Values estimated by a neural network for real and hypothetical materials (not calculations):

We ran ML-r2SCAN meta-GGA on a neutral O vacancy defect in cubic In2Sn2O7 [Fd-3m] (oxygen-rich environment) and found that its E_f is 3.26 eV.